Estimated by a model fitted to DFT

Nb(111) on a KYS2(0001) substrate | ML-r²SCAN+rVV10 (remark: this method failed a lab check: work of separation) | interface separation energy 0.33 J m⁻²
SiS2(100) on a CdAs2(110) substrate | ML-r²SCAN+rVV10 | interface separation energy 0.26 J m⁻²
GaSb(110) on a BeSiN2(100) substrate | ML-r²SCAN+rVV10 | interface separation energy 1.33 J m⁻²
LaRh(001) on an Ag(110) substrate | ML-r²SCAN+rVV10 | interface separation energy 2.05 J m⁻²
orthorhombic perovskite-type LaGaO3(120)/Al(111) interface | ML-r²SCAN+rVV10 (remark: this method failed a lab check: a work of adhesion's change between two substrates) | work of interfacial separation per unit area 1.24 J m⁻²
CoGa(110) on a Si2N2O(110) substrate | ML-r²SCAN+rVV10 (remark: this method failed a lab check: work of separation) | interface separation energy 1.52 J m⁻²
Hf3Te2(001) on a FeCo(110) substrate | ML-r²SCAN+rVV10 | interface separation energy 1.04 J m⁻²
SrRuO3(100) on an YB12(110) substrate | ML-r²SCAN+rVV10 | interface separation energy 3.31 J m⁻²
ScGe2(021) on an In(001) substrate | ML-r²SCAN+rVV10 | interface separation energy 1.36 J m⁻²
PtIn2(110) on a CuAlS2(110) substrate | ML-r²SCAN+rVV10 (remark: this method failed a lab check: work of separation) | interface separation energy 0.81 J m⁻²
FePt(100) on a NaCl(100) substrate | ML-r²SCAN+rVV10 (remark: this method failed a lab check: work of separation) | interface separation energy 0.58 J m⁻²
orthorhombic perovskite-type LaGaO3(010)/Ca(111) interface | ML-r²SCAN+rVV10 (remark: this method failed a lab check: a work of adhesion's change between two substrates) | work of interfacial separation per unit area 3.34 J m⁻²